Machine-learning estimates (not calculations).

According to ML-r2SCAN+rVV10, a film of cubic CaO(100) on cubic AlP(110), coincidence cell 3 (remark: this method failed a lab check) has a work of separation of 0.85 J/m2. At the ML model of a dielectric-dependent hybrid + SOC level, the Sr0.5Pb0.5Zr0.5Hf0.5O3/LaAl0.5Y0.5O3 heterojunction, (001) orientation, at the in-plane lattice constant of SrSnO3 (remark: this method failed a lab check) shows a VBM of Sr0.5Pb0.5Zr0.5Hf0.5O3 relative to LaAl0.5Y0.5O3 of 0.78 eV. According to ML-r2SCAN+rVV10, V(110) on Pd2Si(0001) (Fe2P structure) (remark: this method failed a lab check) has a work of separation of 3.93 J/m2. According to ML-r2SCAN with HSE06's shift, amorphous Ge51Se39Te10 (remark: a learned potential made the glass; this method failed a lab check) has an estimated Tauc-plot optical bandgap of 0.66 eV. At the ML-r2SCAN+D3 level, germanium-arsenic-antimony-tellurium glass (15 at.% Ge, 10 at.% As, 14 at.% Sb and 61 at.% Te) (remark: a learned potential made the glass) shows an estimated bandgap without tail states of 0.96 eV. At the ML-HSE06 level, C6H4BrSn2N5 (Cc) shows an estimated energy gap of 3.24 eV. At the ML-r2SCAN+rVV10 level, zirconium dissolved at low concentration in elemental antimony (Sb) (No. 166) shows a ΔH_sol (elemental solute reference) of 0.27 eV. According to ML-r2SCAN, RhPd12Ir3 (P4/mmm) has an estimated energy gap of 0.00 eV. According to ML-r2SCAN with HSE06 band edges, CdS(0001) with a TaNi2 overlayer (remark: this method failed a lab check) has an n-type Schottky barrier of -0.06 eV. According to ML-r2SCAN+rVV10, a neutral sulfur vacancy in palladium disulfide (PdS2) (No. 61) (S-rich) has a formation energy E_f of 2.13 eV. According to ML-r2SCAN+rVV10, monolayer h-BN on Ir(111) has an unrelaxed work of separation W_sep of 0.44 J/m2. According to ML-r2SCAN+rVV10, monolayer Bi2Se3 supported on Pd(111) has an unrelaxed work of separation W_sep of 1.56 J/m2. According to ML-r2SCAN, Sc2Au2Sn (No. 127) has a ΔE_f of -0.80 eV per atom. At the ML-PBEsol + SOC level, Ni3Ge (No. 152) shows a bulk resistivity at room temperature of 35.9 uOhm cm. At the ML-PBEsol level, IrSe8 (No. 139) shows a bulk resistivity at room temperature of 65 uOhm cm. At the ML-r2SCAN+rVV10 level, amorphous Sb27Ge44Te29 (remark: a learned potential made the glass) shows a tensile modulus of 36.7 GPa. According to ML-r2SCAN, a neutral Sc vacancy in Sc4SnTe4 (C2/m) (Sc-rich) has a formation energy E_f of 3.57 eV. According to ML-B3LYP, Mg3BeS4 (R3m) has an electronic contribution to the dielectric constant of 3.92. According to ML-r2SCAN, AuAl5Si4 (P-31m) has an estimated energy gap of 0.00 eV. According to ML-r2SCAN+rVV10, C15H30O4 (P1) has a bulk modulus B_0 of 11.8 GPa. According to ML-RPBE, the (012) facet of Zr2GeSi (No. 11) has an adsorption energy of atomic hydrogen at the GGA-RPBE level of -0.12 eV. At the ML-r2SCAN level, LiPuO2 (No. 14) shows a static dielectric constant ε_0 of 19.2. At the ML-r2SCAN+rVV10 with HSE06 band edges level, the Ni(111)/La2O3(0001) (A-type sesquioxide type) interface shows an n-type Schottky barrier of 2.14 eV. At the ML-r2SCAN+rVV10 level, amorphous Ge44Se23Te33 (remark: a learned potential made the glass) shows a formation energy per atom of -0.02 eV per atom. According to ML-HSE06 + SOC, the GaAs/In0.125Al0.75Ga0.125As0.75Sb0.25 heterojunction, (001) orientation, at the in-plane lattice constant of GaAs (remark: this method failed a lab check) has a VBM of GaAs relative to In0.125Al0.75Ga0.125As0.75Sb0.25 of -0.08 eV. At the ML-r2SCAN+rVV10 level, monolayer phosphorene supported on Co(10-10) shows an unrelaxed work of separation W_sep of 3.82 J/m2. At the ML-r2SCAN level, Ga3O3N (No. 166) (remark: without LO-TO splitting) shows a maximum zone-center phonon frequency (no LO-TO splitting) of 786 cm⁻¹. At the ML-r2SCAN level, Si(100) with an YZn12 overlayer, with Li segregated at the interface shows an interfacial energy γ of 0.84 J/m2. According to ML-r2SCAN+rVV10 with HSE06 band edges, monolayer α-In2Se3 (tetrahedral In down) supported on Hf(0001) (remark: this method failed a lab check) has an n-type Schottky barrier of 0.55 eV. According to ML-r2SCAN, In2AsP(001) with an YAu overlayer has an interfacial energy γ of -0.69 J/m2. According to ML-r2SCAN+rVV10 with HSE06 band edges, Pm-3m ThRh3(100) on C2/c Bi2Se3O10(110) (remark: this method failed a lab check) has an n-type Schottky barrier of 1.43 eV. At the ML-r2SCAN level, LaRhIrSi2 (I-4m2) shows a ΔE_f of -1.12 eV per atom.